Machine-learning estimates for materials that may not exist

ML-r2SCAN+U and PBEsol+U run on Mn₃O₈ [C2/m, monoclinic] finished: static εr = 16
ML-HSE06+SOC run on Ge0.9375Sn0.0625/Ga0.03125Sn0.96875 on Si0.75Ge0.25(110) (remark: this method failed a lab check) finished: valence band discontinuity ΔEv (positive if higher in the first layer) = -0.3 eV
ML-r²SCAN run on a-ZrYOx (Zr:Y = 97:3) (remark: a learned potential made the glass) finished: static dielectric constant = 24
ML-r2SCAN+U run on CsTl2CeCl6 [P21/c] finished: enthalpy of formation = -2.0 eV atom⁻¹
ML-r²SCAN run on W₁₁Ir₄ [P4₂/mnm, tetragonal], (100) surface plane finished: surface energy = 3.3 J/m^2
ML-r2SCAN and r2SCAN+rVV10 run on Bi₄SrSe₇ [P3̄m1, trigonal] finished: electronic part of the relative permittivity (εel) = 12
ML-r²SCAN run on CsLiMo₃O₁₀ [P1̄, triclinic], (001) surface plane finished: surface energy = 0.2 J/m^2
ML-r2SCAN+rVV10 run on Cd₃Al₂F₁₂ [Pc, monoclinic] finished: hole effective mass mh* = 15 m_0
ML-r2SCAN+rVV10 run on C₈H₃B₂S₄MnO₃ [P1̄, triclinic] finished: electron effective mass m* = 8 m_0
ML-r2SCAN0 run on barium thiosilicate [Pnma, orthorhombic] finished: static εr = 14
ML-r2SCAN+rVV10 run on amorphous Bi46Te39Se15 (remark: a learned potential made the glass) finished: modulus of elasticity = 24 GPa
ML-r2SCAN with HSE06's shift run on a-Si₀.₅₂Zr₀.₃₇Y₀.₁₁Ox (remark: a learned potential made the glass; this method failed a lab check) finished: estimated optical band gap (Tauc) = 5.7 eV